Machine-learning estimates (not first-principles results)

Q: What does ML-r2SCAN with HSE06 band edges give for the PtPb4–CdTe (001) interface (remark: this method failed a lab check)?
A: The electron barrier is 0.3 eV.

Q: What does ML-r2SCAN with HSE06 band edges give for the Hf3Ge2–N-terminated diamond (100) interface (remark: this method failed a lab check)?
A: The electron barrier is 3.5 eV.